| Crystal | Functional | Interface dipole potential [eV] |
|---|---|---|
| hexagonal YB2 (10-11) on top of tetragonal CdSiAs2 (101) | ML-r2SCAN+rVV10 | -1.03 |
| I4mm BaSrTi2O6(100) [perovskite (110)] on R-3m KErTe2(10-11) | ML-r2SCAN+rVV10 | -0.09 |
| cubic C (100) on top of cubic ScF3 (110) | ML-r2SCAN+rVV10 | -1.21 |
| rock-salt TbN (100) on top of tetragonal ZrO2 (100), lattice match 2 | ML-r2SCAN+rVV10 | -0.74 |
| cubic V3Sb (110) on top of cubic Bi2Sn2O7 (110) | ML-r2SCAN+rVV10 | -0.58 |
| orthorhombic Cr3C2 (001) on top of SrTiSiO5 (100) (P21/c) | ML-r2SCAN+rVV10 | 0.96 |
| tetragonal Cu2CdSnS4 (001) on top of spinel Co3O4 (100) | ML-r2SCAN+rVV10 | -0.62 |
| marcasite-type NiSb2 (110) on top of tetragonal CdGeAs2 (101) | ML-r2SCAN+rVV10 | 0.11 |
| Pnma SrHfO3(001) on P-3m1 La2O2Se(0001) | ML-r2SCAN+rVV10 | 0.54 |
| I4/mcm TiSb2(101) on Pa-3 MgTe2(100) | ML-r2SCAN+rVV10 | -0.36 |
| rhombohedral Bi2Se3 (0001) on top of cubic Li2Te (110) | ML-r2SCAN+rVV10 | 0.04 |
| rhombohedral GeTe (11-20) on top of tetragonal Li2CN2 (101) | ML-r2SCAN+rVV10 | 1.04 |
| Pmn21 Te2SO7(010) on I4/mmm Bi2O2Te(103) | ML-r2SCAN+rVV10 | 0.08 |
| monoclinic PbTi3O7 (001) on top of monoclinic HfZrO4 (001) [ferroelectric hafnia (100)] | ML-r2SCAN+rVV10 | -0.62 |
| tetragonal SnF4 (001) on top of tetragonal AgAlSe2 (101) | ML-r2SCAN+rVV10 | 1.42 |
| hexagonal Be (0001) on top of half-Heusler TmNiSb (100) | ML-r2SCAN+rVV10 | 1.88 |
| bcc W (110) on top of monoclinic ZrS3 (001) | ML-r2SCAN+rVV10 | 0.26 |
| orthorhombic Cr3C2 (001) on top of cubic SrO (100) | ML-r2SCAN+rVV10 | 3.48 |
| trigonal Ag2F (01-11) on top of defect chalcopyrite ZnIn2Te4 (100) | ML-r2SCAN+rVV10 | -0.16 |
| orthorhombic RbO (001) on top of orthorhombic Sr3GeO (100) | ML-r2SCAN+rVV10 | -1.44 |
| orthorhombic AlGaN2 (010) [wurtzite (10-10)] on top of tetragonal PbTiO3 (210) | ML-r2SCAN+rVV10 | 0.50 |
| hexagonal TaS2 (0001) on top of trigonal MgCl2 (0001) | ML-r2SCAN+rVV10 | 0.04 |
| tetragonal ScPO4 (110) on top of monoclinic NiPS3 (001) | ML-r2SCAN+rVV10 | 0.15 |
| Pm-3m PrMg(100) on Fm-3m BaO(100) | ML-r2SCAN+rVV10 | 1.95 |
| rhombohedral KErS2 (10-14) on top of perovskite GdGaO3 (001) | ML-r2SCAN+rVV10 | -0.36 |
| cubic HoTl (110) on top of tetragonal SrMoO4 (001) | ML-r2SCAN+rVV10 | 0.34 |
| chalcopyrite MgGeP2 (001) on top of orthorhombic BaTiO3 (100) | ML-r2SCAN+rVV10 | 0.82 |
| P3112 V6C5(0001) on F-43m InP(110) | ML-r2SCAN+rVV10 | 0.91 |
| cubic BAs (111)A on top of tetragonal HgCdTe2 (100) [zincblende (110)] | ML-r2SCAN+rVV10 | 0.31 |
| P4/nmm WO3(001) on Cmc21 SrBi2Ta2O9(100) | ML-r2SCAN+rVV10 | -0.59 |
| antifluorite Na2O (110) on top of orthorhombic Si2N2O (010), lattice match 4 | ML-r2SCAN+rVV10 | -3.16 |
| rhombohedral Ba2NF (10-14) on top of orthorhombic TiP2S6 (110) | ML-r2SCAN+rVV10 | -2.90 |